Formula  Space group  System  Functional  Remark  (0/1−) level relative to the valence band maximum [eV]
BiAl2Sb  I-42d  O substitutional on Sb (OSb)  ML-r2SCAN+rVV10 with HSE06 band edges  further charges may be stable  0.41
ZnMg2O3  Cmc21  Li substitutional on Mg (LiMg)  ML-HSE06  further charges may be stable  0.89
Mg2ZnTe3  Cc  Li on Mg's site  ML-r2SCAN+rVV10 with HSE06 band edges  further charges may be stable  0.40
WY6O12  R-3  H at an interstitial site (H_i)  ML-HSE06  further charges may be stable  3.99
AgCdGaTe3  Cm  Cd on Ga's site  ML-HSE06  further charges may be stable  0.04
stannite SnMgCu2S4  -  Cu-on-Mg antisite (CuMg)  ML-HSE06  further charges may be stable  0.35
Zn4TeSe3  R3m  N substitutional on Te (NTe)  ML-r2SCAN+rVV10 with HSE06 band edges  further charges may be stable  0.06
C8H12Br2O4  P21/c  O monovacancy (VO)  ML-DD-RSH-CAM  further charges may be stable  6.25
ZnGeN2  Pna21  Li on Zn's site  ML-HSE06  further charges may be stable  0.35
Sc2Ca3N4  C2/c  Zn substitutional on Sc (ZnSc)  ML-r2SCAN with HSE06 band edges  further charges may be stable  0.59
BeTe  P63mc  Cu at an interstitial site (Cu_i)  ML-HSE06  further charges may be stable  2.25
B2GeO4F2  Pnma  F-on-O antisite (FO)  ML-HSE06  further charges may be stable  4.81
Mn5NaS8  P1  Na monovacancy (VNa)  ML-HSE06  further charges may be stable  0.10
SiSe2  P21/c  As substitutional on Se (AsSe)  ML-HSE06  further charges may be stable  1.71
CaBaSe2  R-3m  Li substitutional on Ca (LiCa)  ML-r2SCAN+rVV10 with HSE06 band edges  further charges may be stable  0.41
La2O3  Ia-3  F substitutional on O (FO)  ML-DD-RSH-CAM  further charges may be stable  6.01